Machine-learning estimates for materials that may not exist:

At the ML-r2SCAN+rVV10 level, Cd1 Cu2 Ge1 S3 Te1 (Cm) shows a Young's modulus of 71 GPa.
At the ML-r²SCAN level, Os1 Pt6 Sc1 Sn2 Zr4 (I-4m2) shows a Young's modulus of 189 GPa.